Estimates, from a fitted model

For each compound: ML-estimated band gap [electron volts]; ML-estimated Young's modulus [GPa]; ML-estimated bulk modulus K [GPa]
InScZnO₄ = 3.99, 172, 170
NdNaSe₂ = 2.84, 60, 39
CaZrSe0.49S2.51 = 1.98, 77, 57
Ba₃V₂Se₁.₂Te₂.₈O₁₆ = 3.04, 57, 45
La4MnAg6S10 = 1.77, 66, 69
C2/m Sr3F3BiSe3 = 1.44, 68, 52
In₂Se₅ (C2/c, No. 15) = 1.63, 32.0, 23
Zn₅.₆₁GaSn₀.₃₉O₈ = 3.05, 133, 150
MnSb₁.₂As₀.₈O₄ = 2.81, 57, 48
Gd₁₀S₁₄O = 2.66, 94, 80
Cd₀.₅₄Zn₀.₄₆Te = 1.83, 47.6, 44
Nd2Sm4S3N4 = 1.82, 121, 90
Cs2ZnSn0.24Ge2.76Se8 = 2.20, 27.5, 19
Co3Se3.6Te0.4 = 0.23, 110, 80
Cs₂Cd₃S₄ = 3.18, 34.4, 27
Mg₀.₈Ni₀.₂TiO₃ = 2.94, 222, 170
MgFe₄Ba₀.₆Ni₀.₄O₈ = 1.98, 143, 130
Pt₀.₅Cu₀.₅C₄S₂I₂ = 1.62, 19.4, 15
SrRe₃O₁₀ (P2₁, No. 4) = 1.70, 121, 80
K₂Ge₂O₅ = 4.96, 59, 46
KHo₀.₄Tm₀.₆Se₂ = 3.07, 63, 41
LiLaS₂ = 3.08, 75, 54
TlCdBr₃O₆ = 3.15, 36.0, 28
Pb₀.₇Sr₀.₃S = 1.62, 72, 51